Mn5Si3 (P63/mcm), (0001) surface / ML-r2SCAN meta-GGA / r²SCAN adsorption energy of H: -0.73 eV